Neural-network predictions (not calculations):

Crystal  Symmetry  Method  Shear elastic modulus [GPa]
Ca3In5Bi4Sb3S3  Pmm2  ML-r²SCAN+rVV10  22